Surrogate-model predictions

| crystal | functional | remark | work of separation [J/m²] |
|---|---|---|---|
| ThSe(100)/Ca₄Al₆O₁₃(100) | ML-predicted r2SCAN+rVV10 | this method failed a lab check: work of separation | 1.33 |